Surrogate-model predictions for real and hypothetical materials

With ML-HSE06 + spin-orbit coupling, we obtain for the interface of Ga0.75In0.25Sb with Hg0.125Zn0.6875Cd0.0625Mg0.125S0.9375Se0.0625, strained to AlP0.5Sb0.5 (110) (remark: this method failed a lab check) a hole barrier from the first layer into the second of 2.16 eV.